Output of a DFT surrogate

double-layer CrCuP$_{2}$Se$_{6}$ was studied in ML-r2SCAN+rVV10 (remark: this method failed a lab check), where its work of separation equals 0.274 J/m².